Output of a DFT surrogate for materials that may not exist.

ML-r2SCAN predicts that amorphous SiO2/HfO2 with an oxide layer of 75% Ti and 25% Sm (remark: a learned potential made the glass; this method failed a lab check; the HfO2 is largely crystalline) has a ΔV_th of -0.159 V. ML-r2SCAN predicts that Au3RuZn2 [Cmcm] has a G of 36.1 GPa. ML-r2SCAN gives a NaCsTi2F10·2H2O(10-1) slab [C2/m, #12] a VBM depth below vacuum of 8.58 eV. ML-r2SCAN+rVV10 gives amorphous Hf58Y42 oxynitride with 46% N (remark: a learned potential made the glass) a formation energy of -2.82 eV atom⁻¹. ML-r2SCAN gives Au2Mg3O6 [Cccm, #66] a G of 50 GPa. ML-r2SCAN gives the a-SiO2–NbY interface (remark: a learned potential made the glass) a rigid work of separation of 3.01 J m⁻². ML-r2SCAN+rVV10 predicts that P42/mnm GeO2(110) on Fm-3m Mg2Si(111) (remark: this method failed a lab check) has an ideal work of separation (W_sep) of 1.17 J m⁻². an ML model of the study of adsorption in HSE06 (starting from r2SCAN's structures) gives a Co5Ir3(131) slab [Cmmm, #65] a HSE06 ΔE_ads(H) of -0.70 eV. ML-r2SCAN+rVV10 with HSE06 band edges gives Ni(001) in contact with Zr-terminated CaZrO3(010) (orthorhombic perovskite structure) a Schottky barrier to the conduction band of 2.39 eV. ML-r2SCAN gives the dilute limit of Y doping in Zr [Im-3m, #229] a solution energy relative to the elemental solute of 0.51 eV. ML-r2SCAN gives a neutral arsenic vacancy (VAs) in AsInO4 [P2/c, #13] (arsenic-rich environment) a defect formation energy of 10.50 eV. ML-r2SCAN predicts that AlMo8SbSc3Si16 [R3m, #160] has a G of 130 GPa. ML-r2SCAN gives Al4Ba2In3Sn [P-4m2, #115] a G of 26.2 GPa. an ML model of the study of adsorption in HSE06+D4 (starting from r2SCAN's structures) predicts that a BeCu2Li(021) slab [Cmmm, #65] has a HSE06-D4 adsorption energy of HCOO of -3.10 eV. ML-r2SCAN on a learned potential's paths predicts that Sr migration by the vacancy mechanism in Sr2HfAlSiN5 [C2/m] (charge: 2, path: the easiest) has a migration barrier E_m of 1.65 eV. ML-r2SCAN gives Cd3LiNaO4 [Cm, #8] a formation energy from the elements of -1.38 eV atom⁻¹. ML-r2SCAN predicts that HgTiW3Zr [P31m, #157] has a G of 68 GPa. ML-r2SCAN+rVV10 gives Pb(111) on RuO2(101) (rutile structure) (remark: this method failed a lab check) a separation work of 1.19 J m⁻². ML-r2SCAN predicts that InAl2CrS6 [C2/c] has a bulk elastic modulus of 81 GPa. ML-r2SCAN+rVV10 with HSE06 band edges gives an aluminum vacancy (VAl) in AlSb (under the most favorable growth conditions for the defect) (remark: further charges may be stable) a formation energy with the Fermi level at midgap of 2.05 eV. ML-r2SCAN predicts that SrCo2B2 [I4/mmm] has an intrinsic resistivity at 300 K of 20.9 μΩ cm. ML-HSE06 gives Ac12NiO28Ta3 [P1, #1] an estimated VBM–CBM gap of 1.77 eV. ML-r2SCAN+D3 predicts that Se-Sb-As-Ga glass (10 at.% Sb, 9 at.% As and 6 at.% Ga, balance Se) (remark: a learned potential made the glass) has a formation energy of -0.09 eV atom⁻¹. ML-HSE06 + SOC gives the GaAs1−xPx (x = 0.25)/GaAs1−xSbx (x = 0.25) heterojunction, (001) orientation, at the in-plane lattice constant of In0.6875Al0.3125P (remark: this method failed a lab check) a valence band discontinuity ΔE_v (positive if higher in GaAs0.75P0.25) of -0.25 eV. ML-r2SCAN gives a neutral sulfur vacancy (VS) in AcOS [Cmce, #64] (sulfur-rich environment) a defect formation energy of 0.92 eV. ML-r2SCAN with hybrid band edges gives the a-Zr2Ta2O9/MoTe2 monolayer heterojunction (remark: a learned potential made the glass; this method failed a lab check) a conduction-edge offset (barrier for electrons) of 0.83 eV. ML-HSE06 gives KPuO(AsO4) [C2/c] an ε_inf of 3.26. ML-r2SCAN gives amorphous SiO2/HfO2 with an oxide layer of 50% Lu and 50% Mg (remark: a learned potential made the glass; this method failed a lab check; the HfO2 is largely crystalline) a ΔV_th of -0.292 V. ML-PBEsol predicts that AsSbSnZn [I2_12_12_1, #24] has a bulk elastic modulus of 53 GPa. ML-r2SCAN gives Cu3Ni3Pd2 [R-3m, #166] a bulk elastic modulus of 184 GPa. ML-r2SCAN gives NiPdRh2 [P4/mmm, #123] a bulk elastic modulus of 223 GPa. ML-r2SCAN with hybrid band edges predicts that the a-Sc0.5Y0.5O1.29N0.14/GaN heterojunction (remark: a learned potential made the glass; this method failed a lab check) has a conduction-edge offset (barrier for electrons) of 1.44 eV.